# ML estimates for materials that may not exist (not simulated directly)

Calculations on SrEuGe2O5 (space group P4/mmm) with ML-r2SCAN+U yield a predicted electronic band gap of 0.00 eV.
Calculations on C3H4ICdN3S (space group P21/c) with ML-r2SCAN+rVV10 yield a predicted electronic band gap of 3.87 eV.
Calculations on La3HfGe4 (space group Pmm2) with ML-r²SCAN yield a predicted electronic band gap of 0.00 eV.
Calculations on LiNiTiS3 (space group P21/m) with ML-r²SCAN yield a predicted electronic band gap of 0.00 eV.
Calculations on Lu5Nb2Se11S2 (space group P4332) with ML-r2SCAN+rVV10 yield a predicted electronic band gap of 0.00 eV.
With ML-r²SCAN, we obtain for VMo2Si2 (space group P4/mbm) a predicted electronic band gap of 0.00 eV.
With ML-r²SCAN, we obtain for Sr6P12Pd17 (space group C2/m) a predicted electronic band gap of 0.00 eV.
Calculations on Sr4Mg7Zn8Ge16As36 (space group I-4) with ML-r2SCANh yield a predicted electronic band gap of 0.56 eV.
Calculations on Tb3In5O12 (space group Ia-3d) with ML-r2SCANh (remark: 4f levels left out) yield a predicted electronic band gap of 3.41 eV.
With ML-r²SCAN, we obtain for Y3Ni3Al8 (space group C2/m) a predicted electronic band gap of 0.00 eV.
With ML-r²SCAN, we obtain for Ca2Fe2Ga2C (space group C2/m) a predicted electronic band gap of 0.00 eV.
With ML-r2SCAN+rVV10, we obtain for V6H6BrNO2 (space group P21/c) a predicted electronic band gap of 0.17 eV.